Neural-network predictions for possibly hypothetical materials.

[ML-DFT (r2SCAN)] Sc2Po(301) surface (space group Pnma): work function = 3.4 eV
[ML-r2SCAN+rVV10] ZrSe2 monolayer supported on Zn(10-10): unrelaxed work of separation = 0.5 J/m²
[an ML model of the study of a defect (r2SCAN+rVV10, against HSE06's band edges)] AgBe2AlTe4 (space group I-42m), interstitial H (remark: further charges may be stable): defect's formation energy in mid-gap, under the growth that favours it = 1.4 eV
[ML-hybrid DFT (HSE06)] Sr3Al2Bi4 (space group C2/c), Au on the Bi site (remark: further charges may be stable): transition level above valence band (0/-1) = 0.3 eV
[ML-DFT (r2SCAN)] LaPd2Bi (space group P6_3/mmc): plasma frequency = 3.9 eV
[ML-r2SCAN+rVV10] Cs4OCl (space group C2/c), (102) surface: work function = 1.8 eV
[ML-DFT-PBEsol] Fe7Rh (space group P4/mmm): resistivity at 300 K = 10 μΩ cm
[ML-DFT (r2SCAN)] V5Zn3Ni2Ir5Pd2Rh3 (space group P4/nmm): plasma frequency = 3.0 eV
[ML-r2SCAN+rVV10] In(101) on a CdF2(111) (fluorite type) substrate (remark: this method failed a lab check): work of separation = 0.5 J/m²
[ML-DFT (r2SCAN)] Zr7Pb2C6 (space group R-3m) (remark: without LO-TO splitting): highest zone-center phonon frequency = 660 cm⁻¹
[an ML model of the study of adsorption in HSE06 (starting from r2SCAN's structures)] GaSiAsSe(21-30) surface (space group P-6m2): adsorption energy of CO by HSE06 = -0.6 eV
[ML-DFT (r2SCAN)] Ca16GaCo3Pd21Au7 (space group R-3m), (01-12) surface: surface energy = 1.1 J/m²
[ML-r2SCAN with HSE06 band edges] LaB6 on InAlP2(001) (remark: this method failed a lab check): electron barrier = 0.9 eV
[ML-DFT (r2SCAN)] ScRhB2 (space group Fm-3m): plasma frequency = 4.0 eV
[ML-DFT (r2SCAN)] La2Ag2Al(20-1) surface (space group P2_1): work function = 3.0 eV
[ML-DFT (r2SCAN)] ScB12 contact to InP(001): interface energy = 1.4 J/m²
[ML-hybrid DFT (HSE06)] 63.9SiO2-27.9La2O3-8.2Al2O3 glass (mol%) (remark: a learned potential made the glass): estimated gap with tail states = 5.7 eV
[ML-DFT (r2SCAN)] Ca3Ir6O11 (space group P-3m1): mean linear thermal expansion at 300 K = 6 ppm/K
[an ML model of the study of a defect (r2SCAN+rVV10, against HSE06's band edges)] HgCd2S3 (space group Cc), Tb on Hg's site (remark: further charges may be stable): defect's formation energy in mid-gap, under the growth that favours it = 0.7 eV
[ML-r2SCAN with HSE06's shift] 70.1SiO2-18.2Li2O-11.7Y2O3 glass (mol%) (remark: a learned potential made the glass; this method failed a lab check): estimated Tauc gap = 6.6 eV
[ML-r2SCAN+rVV10] Mo(110) on a N-terminated Ta2N(11−21) (ε-Fe2N type) substrate (remark: this method failed a lab check): work of separation = 3.8 J/m²
[ML-DFT (r2SCAN)] a-HfSiO4/crystalline TiZrN2 interface, with 4.5 interfacial O atoms per nm² (remark: a learned potential made the glass): unrelaxed work of separation = 3.2 J/m²
[ML-r2SCAN+rVV10] SrPtS (space group F-43m): bulk modulus = 78 GPa
[ML-r2SCAN+rVV10] two-layer Sb2CuS4 slab (remark: this method failed a lab check): work of separation = 0.37 J/m²